Surrogate-model predictions

{"compound": "monoclinic hafnium(IV) oxide", "space_group": "P21/c", "system": "V_{O}-mediated Se_{O} diffusion, q=0", "method": "ML-HSE06", "migration barrier [eV]": 3.22}
{"compound": "TaC", "space_group": "Fm-3m", "system": "Ga migration by the vacancy mechanism, rock-salt, on C's site, paired with a vacancy of C", "method": "ML-estimated r2SCAN", "migration barrier [eV]": 4.12}